Surrogate-model predictions

Q: What does surrogate DFT-r2SCAN give for diffusion of arsenic-site oxygen via arsenic vacancies in zinc-blende aluminum arsenide (q=-2)?
A: The migration barrier is 3.07 eV.

Task: estimate the ML-estimated DFT-r2SCAN result for B migration by the interstitial mechanism in Cu2O (Pn-3m) (cuprite, charge -1).
Answer: migration barrier 1.21 eV

Q: What does surrogate DFT-r2SCAN give for diffusion of silicon-site platinum via silicon vacancies in orthorhombic nickel monosilicide?
A: The migration barrier is 1.91 eV.

Q: What does surrogate DFT-r2SCAN give for diffusion of niobium-site indium via niobium vacancies in bcc niobium metal?
A: The migration barrier is 1.02 eV.